Wherever a method is named below, the value is a machine-learned estimate of what it would give, not a calculation or measurement. Some random noise has been added.

For W on a host lattice site immediately neighbouring Cl at a site normally held by Si in Si (Fd-3m) (remark: all defects neutral), the pair binding energy at the estimated HSE06 level of theory is about 2.36 eV.
The estimated r2SCAN interfacial segregation energy for a single vanadium interstitial at the interface of Si(110) with an overlayer of HfGe (FeB type) (remark: an idealized interface) is -2.9 eV.
For the dopant segregation energy (positive if the dopant prefers the semiconductor interior to every interface site) for substitutional Se sitting between the V3Ge (relaxed from COD 1538974) film and the Si(110) surface (remark: an idealized interface), the estimated r2SCAN value is -2.54 eV.
Estimated r2SCAN puts the dopant segregation energy (positive if the dopant prefers the semiconductor interior to every interface site) for the As-on-Ge substitution at the buried interface of amorphous Lu2O3-covered Ge(001) (remark: an idealized interface; a learned potential made the glass) at about -0.4 eV.
Going by estimated r2SCAN, the solute segregation energy (energy with the dopant at its preferred interface site less that with it in the semiconductor) for a substitutional As atom at the SiGe3(001) face beneath a layer of amorphous Y0.8Ta0.2O1.7 (remark: an idealized interface; a learned potential made the glass) should be about -0.77 eV.
For reference, the estimated HSE06 pair stabilization energy (energy saved by combining two neutral defects into a neutral complex) for the nearest-neighbour configuration of an interstitial Zr atom and H on the Si sublattice in SiGe (F-43m) is 3.07 eV.
The estimated HSE06 data give the pairwise binding energy for SiGe with Zn substituting for Si sitting right next to the H-on-Si substitution (remark: all defects neutral) as about 0.8 eV.
In estimated HSE06, the association energy (energy released on pairing, with all species neutral) associated with the nearest-neighbour pair of Se at a site normally held by O and the Mn_i defect in GeO2 (P3121) is -0.6 eV.
The predicted binding energy for substitutional Sb on the Zn site and Li occupying one Zn site side by side in zinc-blende ZnSe (remark: all defects neutral), using estimated HSE06, is 2.73 eV.
Estimated HSE06 predicts the attachment energy (one extra neutral interstitial joining a neutral cluster, positive if bound) for interstitial Zn bound to the vacancy-centred InV cluster in Ge (Fd-3m) to be about 3.4 eV.
For a system consisting of a single Sb atom replacing O and one Be atom in place of a host Ce atom side by side in CeO2, the estimated HSE06 pair binding strength (energy by which the neutral pair lies below its separate neutral constituents) is 5.3 eV.
